Estimates, from a fitted model

# ML-estimated cell parameter c [angstroms]; ML-estimated Debye temperature Θ_D [K]
Hf₂.₀₃Ni₂Ge₀.₉₇ (P4₂/mnm, No. 136): 4.376 350
InNaRb₈N₄ (P4/n, No. 85): 9.96 170
CuTmSb₂ (P4/nmm, No. 129): 9.04 210
YB₂Ni₃ (P6/mmm, No. 191): 4.538 550
Cs₂C₃O₈ (P4bm, No. 100): 7.68 200
Ti₀.₃Zr₀.₇Te₂ (P3̄m1, No. 164): 8.33 180
V₀.₇₉Mo₀.₂₁O₂ (P4₂/mnm, No. 136): 4.557 630
Ce₃MnSb₀.₀₅Bi₄.₉₅ (P6₃/mcm, No. 193): 6.20 140
R-3m Cs2Cu3SnI12: 17.12 110
CoSe₈Ta₄ (P6₃/mmc, No. 194): 13.34 230
Sr₂MnGaO₃.₈₉F₂.₁₁ (P4/mmm, No. 123): 10.59 420
Co₄DyBaF₇ (P31c, No. 159): 9.54 310
I4/mmm HoOsGe: 4.704 280
I4/mmm Ta5Mo4: 13.89 310
Zn₂Nd₂CaO₇ (I4/mmm, No. 139): 16.23 430
ZnBa₂Ge₂S₆Se (P4̄2₁m, No. 113): 6.64 250
Sb₂Mo₂O₁₁ (R3̄m, No. 166): 15.35 360
Sr₂CuCaO₅.₇F₀.₃ (P4/mmm, No. 123): 9.54 400
P-6 Ca2Zn3Cu9P7: 4.472 320
TlCu₂AgSe₄ (I4̄2m, No. 121): 11.06 190
P-62m V0.4Mn4.6P12Ir19: 4.028 270
Li₃NiKC₆O₆ (P312, No. 149): 8.37 410
R-3 KSnBr6: 14.84 120
P63/mmc Co0.2Fe0.8Sb: 7.88 310
Hg₂NaClO₂ (P6₂22, No. 180): 9.33 170
Cu₆K₄S₅ (P6̄2c, No. 190): 9.62 240
ZnLuNO (R3̄m, No. 166): 20.61 390
P4/nmm Mn2Hg0.1Sb0.9: 6.82 230
Li₅IO₆ (R3̄c, No. 167): 12.08 560
LaBaSi₂Cu (I4/mmm, No. 139): 12.10 300
Al₃Au₆Ca₂ (R3̄c, No. 167): 9.35 190
P4/mmm RbCa2P3O10: 9.37 420